Learned estimates of DFT results for materials that may not exist:

ML-r2SCAN meta-GGA gives Au2In2PdPtZr2 (space group P4/nmm, tetragonal) a modulus of elasticity in shear of 32 GPa.